A fitted model's guesses for materials that may not exist (not calculations).

At the ML-r²SCAN level, Ba3Pt2Ga2 (Immm) shows a bulk modulus K of 38.9 GPa.